Estimates, from a fitted model

For each compound: ML-estimated Debye temperature Θ_D [K]; ML-estimated total thermal conductivity [W/(cm K)]; ML-estimated melting point [K]
Ca0.74Sr0.26Pd3P: 237 0.158 1458
Si2InS: 289 0.086 1147
In2Sc: 251 0.221 1338
Ba3Ga2Ge3O12: 379 0.0298 1760
Lu2Co5C4: 416 0.142 1735
Zn0.83Ni0.17S: 324 0.0329 1526
ZrIr2C2: 316 0.187 2080
HoOMn: 368 0.0464 2074